Estimated by a model fitted to DFT

surrogate r2SCAN+rVV10 gives a V₂GaC(0001)/Pt₂Ge(112̄1) stack an interface separation energy of 4.89 J m⁻².

surrogate r2SCAN+rVV10 predicts that the TaSi₂(101̄1) (C40 type)/Mg(0001) interface (remark: this method has passed no lab check, and failed one on pairs that react) has a work of interfacial separation per unit area of 1.91 J m⁻².

surrogate r2SCAN+rVV10 predicts that R-3m Ba2PCl(10-14) on Fm-3m NaF(100) has an interface separation energy of 0.42 J m⁻².

surrogate r2SCAN+rVV10 gives a Sr(0001)/Er(0001) stack an interface separation energy of 1.43 J m⁻².

surrogate r2SCAN+rVV10 predicts that an Ac(100)/Dy(101̄0) stack has an interface separation energy of 1.59 J m⁻².

surrogate r2SCAN+rVV10 gives an YNi₂(111)/Cu₃Al(001) stack an interface separation energy of 3.27 J m⁻².

surrogate r2SCAN+rVV10 predicts that an IrO₂(110)/Fe₄N(110) stack has an interface separation energy of 3.96 J m⁻².

surrogate r2SCAN+rVV10 predicts that Ga(010) on Ti2N(110) (anti-rutile structure) (remark: this method has passed no lab check, and failed one on pairs that react) has a work of interfacial separation per unit area of 3.27 J m⁻².

surrogate r2SCAN+rVV10 predicts that an Os(101̄0)/Mg₂Ge(110) stack (remark: this method failed a lab check: work of separation) has an interface separation energy of 3.25 J m⁻².

surrogate r2SCAN+rVV10 predicts that the SiO₂(101) (α-cristobalite structure)/Pb(111) interface (remark: this method failed a lab check: a work of adhesion's change between two substrates) has a work of interfacial separation per unit area of 0.21 J m⁻².

surrogate r2SCAN+rVV10 gives a ScPt₃(110)/GaP(110) stack (remark: this method failed a lab check: work of separation) an interface separation energy of 2.98 J m⁻².

surrogate r2SCAN+rVV10 predicts that a ZrRu(110)/RbSmSe₂(101̄4) stack (remark: this method failed a lab check: work of separation) has an interface separation energy of 1.5 J m⁻².